Estimates, from a fitted model

# ML-estimated Debye temperature [K]; ML-estimated room-temperature thermal conductivity [W/(m K)]; ML-estimated formation enthalpy [eV/atom]
Co₃SnS 289 4.68 -0.27
Nb₅Al₁₃ 626 13.2 -0.42
Ni₆Si₅ 487 19.5 -0.48
Ir₂Lu₂Se₇ 204 2.89 -1.06
Cr₂GeP 466 7.5 -0.36
Lu0.5Sc0.5MnGe 335 2.75 -0.65
ZnMg₃Ru₄O₁₂ 508 4.21 -1.78
Rb₀.₇Li₀.₃F 261 1.19 -2.96
La₆Hf₃Al₅Co₆ 238 3.17 -0.37
Ni₀.₇Co₀.₃Sb₂S₄ 237 1.16 -0.36
TaNiS2 297 4.13 -0.97
YbTlNi₄ 258 16.5 -0.28
NbPdP₂ 392 11.2 -0.72
Zr2Nb 184 14.6 -0.06
FeSi₀.₀₅Sb₀.₉₅ 324 3.50 -0.09
Hf2ZrAlPd3P4 314 2.58 -1.09
BaSiAs 253 2.47 -0.82
TbIn₂Pd₅ 250 27.7 -0.75
HfFe₀.₆Be₀.₄P 413 7.3 -1.00
LuAl5Fe 472 22.8 -0.37
SrCo2 237 13.2 0.11
Zr₀.₉Nb₀.₁ 216 11.1 -0.05
bismuth monosulfide 165 0.94 -0.30
YHfNb 212 14.2 -0.05
HoAlB₄ 726 43.9 -0.57
ErCuZn [#189] 248 22.1 -0.35
FeTe₂Au₂ 153 0.96 -0.08
Mg₀.₇₅Hg₂.₂₅Te₀.₀₁Sb₀.₉₉₅Bi₀.₉₉₅ 118 1.78 -0.11
Y₅Ga₂Sb₅.₈P₀.₂ 260 2.94 -1.00
Fe₅B₂As 491 10.8 -0.25
InAu2(SO4)4 256 2.66 -1.21
scandium(III) selenide 297 2.88 -1.91